# Neural-network predictions for known or invented materials

| formula | space group | system | method | remark | result |
|---|---|---|---|---|---|
| rhombohedral Zr2TiAl3 | R-3m | - | ML-r2SCAN meta-GGA | - | bulk modulus 119 GPa |
| tetragonal Ba3SrTi4O12 | I4mm | vacancy-mediated barium self-diffusion, ion charge: 2, path: the easiest | ML-HSE06 on a learned potential's paths | - | migration barrier 4.41 eV |
| double perovskite barium indium niobate | - | vacant barium site | ML-r2SCAN+rVV10 with HSE06 band edges | further charges may be stable | transition level above valence band (+1/0) 0.77 eV |
| orthorhombic BaPt2Si | Pnma | - | ML-r2SCAN meta-GGA | - | bulk modulus 90 GPa |
| InGaTe2 | I4/mcm | - | ML-r2SCAN+rVV10 | - | bulk modulus 29.1 GPa |
| tetragonal CrPdNbO6 | P4_2nm | - | ML-r2SCAN+U and HSE06 | - | static dielectric constant 22.7 |
| BaGd4Cr7B8 | I4/mmm | - | ML-DFT (PBEsol) | - | resistivity at 300 K 80 μΩ cm |
| orthorhombic LaAuS2 | Pnnm | - | ML-r2SCAN+rVV10 | - | formation energy -1.55 eV/atom |
| tetragonal MnTiCeO6 | P4_2nm | - | ML-r2SCAN+U | - | hole mass 1.97 m_e |
| triclinic Ba2LaYAlFeO8 | P1 | - | ML-r2SCAN+U and HSE06 | - | static dielectric constant 23.1 |
| orthorhombic Be3Ni21Ge12Sb4 | Immm | - | ML-r2SCAN meta-GGA | - | shear modulus 61 GPa |
| amorphous Fe–Ni–B (36 at.% Fe, 24 at.% Ni and 40 at.% B) | - | - | ML-r2SCAN meta-GGA | a learned potential made the glass | formation energy -0.05 eV/atom |